These calculated values have been blurred a little, so none is exact

approximate HSE06 predicts that La on Hf's site next to Ta on Hf's site in HfO2 (Pca21) has a transition level above valence band (+1/0) of 0.4 eV.